Surrogate-model predictions

[surrogate DFT-r2SCAN] rock-salt zirconium nitride [Fm-3m, no. 225], B interstitial migration: migration barrier = 1.5 eV